Machine-learning estimates (not first-principles results)

With ML-r²SCAN, we obtain for Sr5Mo3O14 (space group Cc) (remark: without LO-TO splitting) an ω_max(Γ) of 885 cm⁻¹.
With ML-r²SCAN, we obtain for Ca2YTaN4 (space group Pmn2_1) (remark: without LO-TO splitting) an ω_max(Γ) of 801 cm⁻¹.
Calculations on SrNaGaCl6 (space group P-31c) with ML-r²SCAN (remark: without LO-TO splitting) yield an ω_max(Γ) of 305 cm⁻¹.
Calculations on WN2 (space group P6_3/mmc) with ML-r²SCAN (remark: without LO-TO splitting) yield an ω_max(Γ) of 1045 cm⁻¹.
Calculations on Sr2ZnAsN (space group P21/m) with ML-r2SCAN+rVV10 (remark: without LO-TO splitting) yield an ω_max(Γ) of 611 cm⁻¹.
With ML-r²SCAN, we obtain for Tl3TaSe4 (space group P6_3) (remark: without LO-TO splitting) an ω_max(Γ) of 277 cm⁻¹.
With ML-r²SCAN, we obtain for Cu(NH2)F (space group I4mm) (remark: without LO-TO splitting) an ω_max(Γ) of 3381 cm⁻¹.
With ML-r²SCAN, we obtain for Pr2Sn2O7 (space group Fd-3m) (remark: without LO-TO splitting) an ω_max(Γ) of 699 cm⁻¹.
Calculations on Co2FeSnO6 (space group R3) with ML-r2SCAN+U (remark: without LO-TO splitting) yield an ω_max(Γ) of 660 cm⁻¹.
Calculations on Zn4Se3S (space group Pmn2_1) with ML-r2SCAN+rVV10 (remark: without LO-TO splitting) yield an ω_max(Γ) of 303 cm⁻¹.
Calculations on KNdW2O8 (space group C2/c) with ML-r²SCAN (remark: without LO-TO splitting) yield an ω_max(Γ) of 936 cm⁻¹.
With ML-r²SCAN, we obtain for CsLaF4 (space group Pnma) (remark: without LO-TO splitting) an ω_max(Γ) of 399 cm⁻¹.